These calculated values have been blurred a little, so none is exact

Calculations on the S_O-H_i complex in monoclinic HfO2 with approximate HSE06 (remark: a level of S_O–H_i may be missing) yield a transition level above valence band (+1/-1) of 3.93 eV.